Values estimated by a neural network for known or invented materials (not simulated directly):

| Compound | Space group | Functional | Electron effective mass [electron masses] |
|---|---|---|---|
| Ti2P4O9 | P-3c1 | ML-r2SCAN+U | 9 |